Crystal, Theory, Remark, Valence band offset (SrZr0.25Ge0.75O3 relative to NaSbS3) [eV]
SrZr0.25Ge0.75O3/NaSbS3 on SrTiO3(001), an ML model of a dielectric-dependent hybrid + spin-orbit coupling, this method failed a lab check, 0.13